Machine-learning estimates, not calculations

Pmc21 InGaN2(100) [wurtzite (11-20)] on Ibam SiS2(010) by ML-estimated r2SCAN+rVV10 → work of separation W_sep 0.45 J m⁻²
P6/mmm AlB2(10-11) on P63/mcm Ti5Si3(10-10) by ML-estimated r2SCAN+rVV10 → work of separation W_sep 3.74 J m⁻²
I4̄2d CuGaS₂(101)/I4̄2d CuAlS₂(101) by ML-estimated r2SCAN+rVV10 → work of separation W_sep 1.77 J m⁻²
P4/nmm TaMoN(001)/I4/mmm CaO₂(001) by ML-estimated r2SCAN+rVV10 (remark: this method failed a lab check: work of separation) → work of separation W_sep 0.96 J m⁻²
R3̄c Al₆Ge₅(101̄1)/P6₃/mmc K₃As(0001) by ML-estimated r2SCAN+rVV10 → work of separation W_sep 1.03 J m⁻²
Cmmm Nb5B6(010) on R-3 SbI3(10-11) by ML-estimated r2SCAN+rVV10 (remark: this method failed a lab check: work of separation) → work of separation W_sep 2.39 J m⁻²
I4/mmm SrGa₄(101)/Fm3̄m LaP(100) by ML-estimated r2SCAN+rVV10 (remark: this method failed a lab check: work of separation) → work of separation W_sep 1.25 J m⁻²
Pnma HfSi(001) on P63mc Ru7B3(10-10) by ML-estimated r2SCAN+rVV10 → work of separation W_sep 4.02 J m⁻²
R3̄m MgCN₂(011̄2)/I4/mmm Ba₄As₂O(001) by ML-estimated r2SCAN+rVV10 → work of separation W_sep 0.56 J m⁻²
Pnnm CuSe2(010) on Pnma CuSbS2(100) by ML-estimated r2SCAN+rVV10 (remark: this method failed a lab check: work of separation) → work of separation W_sep 0.37 J m⁻²
Pm3̄m MgPd(110)/Fd3̄m YIr₂(100) by ML-estimated r2SCAN+rVV10 → work of separation W_sep 3.02 J m⁻²
Cmcm ZrSi₂(010)/Pm3̄n Nb₃Te(100) by ML-estimated r2SCAN+rVV10 → work of separation W_sep 4.38 J m⁻²
Fd-3m YNi2(111) on P-3m1 Sb2Te(0001) by ML-estimated r2SCAN+rVV10 → work of separation W_sep 1.97 J m⁻²
Pm-3m LaB6(111) on Pm-3m SrTl(111) by ML-estimated r2SCAN+rVV10 → work of separation W_sep 1.6 J m⁻²
Pnma LaBO3(100) on Pnma NdBO3(100) by ML-estimated r2SCAN+rVV10 → work of separation W_sep 2.1 J m⁻²
Fd3̄m Bi₂Ir₂O₇(111)/Fd3̄m Ge(111) by ML-estimated r2SCAN+rVV10 (remark: this method failed a lab check: work of separation) → work of separation W_sep 1.98 J m⁻²